* RbP<sub>2</sub>Cu<sub>3</sub>S<sub>5</sub> (Cmcm): ML-r2SCAN predicted V(dE_g/dV) 1.00 eV